Rough figures, taken from calculations and perturbed at random

compound & symmetry & system & theory & remark & result \\
\hline
θ-Al2O3 & - & substitutional N on the O site in the first coordination shell of one Ga atom in place of a host Al atom & approximate HSE06 & - & pair binding energy (Ga_Al(0) + N_O(0) → Ga_Al–N_O(0)) 0.08 eV \\
monoclinic HfO2 & - & first-neighbour pair formed by Zr on the Hf sublattice and Mg on the Hf sublattice & approximate HSE06 & - & binding energy (positive if they attract) (between neutral defects) 0.1 eV \\
h-BN & P63/mmc & nearest-neighbor pair of oxygen replacing a nitrogen atom and substitutional oxygen on the nitrogen sublattice & approximate HSE06 & - & neutral-state association energy 2.11 eV \\
HfZrO4 & Pc & Ta_Hf-V_Hf pair, an ordered alloy & approximate HSE06 & the host may rearrange around Ta_Hf–v_Hf(0); the host may rearrange around v_Hf(-1); v_Hf can rearrange into a lower defect & reaction energy gain for Ta_Hf(+1) + v_Hf(-1) → Ta_Hf–v_Hf(0) 0.92 eV \\
cubic Y2O3 & Ia-3 & single Si atom replacing Y and the Hf_Y substitutional defect side by side & approximate HSE06 & - & binding energy (positive if they attract) (Hf_Y(-1) + Si_Y(-1) → Hf_Y–Si_Y(-2)) 0.87 eV \\
β-Si3N4 & - & interstitial H atom and P on the Si sublattice on neighbouring sites & approximate HSE06 & - & pair binding energy for a Fermi level at mid-gap 0.69 eV \\
cubic diamond (C) & - & one Be atom in place of a host C atom and Ge substituting for C on neighbouring sites & approximate HSE06 & - & neutral-state association energy 3.32 eV \\
rutile GeO2 & P42/mnm & nearest-neighbor pair of a missing O atom and a vacancy on the Ge site & approximate HSE06 & v_Ge–v_O can rearrange into a lower defect; v_Ge(-4) may not be converged; v_Ge can rearrange into a lower defect & fixed-charge binding energy (q = -2) 4.77 eV \\
beta-Ga2O3 & C2/m & Ca on Ga's site next to interstitial H & approximate HSE06 & - & fixed-charge binding energy for Ca_Ga(0) + H_i(+1) → Ca_Ga–H_i(+1) 0.67 eV \\
bixbyite Sc2O3 & - & Si on the Sc site beside Mg in place of one Sc atom & approximate HSE06 & - & binding energy of the -2 complex -0.41 eV \\
sinoite (Si2N2O) & - & B on Si's site next to a vacancy of O & approximate HSE06 & - & fixed-charge binding energy for B_Si(-1) + v_O(+2) → B_Si–v_O(+1) 4.21 eV \\
hexagonal GaN & - & P substituting for N immediately neighbouring the Sc_Ga substitutional defect & approximate HSE06 & - & fixed-charge binding energy (q = +1) 0.03 eV \\
alpha-quartz SiO2 & P3221 & complex of substitutional Hf on the Si sublattice and a V_Si vacancy & approximate HSE06 & Hf_Si–v_Si can rearrange into a lower defect & binding energy (positive if they attract) (between neutral defects) 2.44 eV \\
zinc-blende GaAs & F-43m & nearest-neighbour pair of N on the As sublattice and one Zn atom in place of a host Ga atom & approximate HSE06 & - & pair binding energy for a Fermi level at mid-gap 0.49 eV \\
monoclinic ZrO2 & - & first-neighbour pair formed by Nb occupying one Zr site and F at an interstitial site & approximate HSE06 & Nb_Zr–F_i can rearrange into a lower defect; F_i can rearrange into a lower defect & energy released by the reaction Nb_Zr(-1) + F_i(-1) → Nb_Zr–F_i(-2) -0.1 eV \\
zinc-blende GaP & F-43m & nearest-neighbor pair of a missing P atom and O at a P site & approximate HSE06 & O_P–v_P(-1) can rearrange into a lower defect; the host may rearrange around O_P–v_P(-1); O_P–v_P can rearrange into a lower defect; v_P can rearrange into a lower defect & binding energy (positive if they attract) (O_P(0) + v_P(-1) → O_P–v_P(-1)) 1.19 eV \\
4H-SiC & - & N at a site normally held by C paired with the O interstitial at nearest-neighbour distance & approximate HSE06 & - & E_B (neutral) 0.57 eV \\
anatase TiO2 & - & Al_Ti-H_i pair & approximate HSE06 & - & charge-conserving binding energy for Al_Ti(0) + H_i(+1) → Al_Ti–H_i(+1) 0.58 eV \\